Surrogate-model predictions

formula	theory	remark	W$_{sep}$ [J/m²]
Fm-3m Rh2P(110) on R-3m NaScO2(10-14)	ML-predicted r2SCAN+rVV10	this method failed a lab check: work of separation	0.65